Crystal, Method, Remark, W_sep [J m-2]
bilayer of FeOCl, ML-r2SCAN+rVV10, this method failed a lab check, 0.222
bilayer of HgSnAsBr, ML-r2SCAN+rVV10, this method failed a lab check, 0.343
bilayer HfNBr, ML-r2SCAN+rVV10, this method failed a lab check, 0.254
bilayer of Cr3Te4, ML-r2SCAN+rVV10, this method failed a lab check, 0.390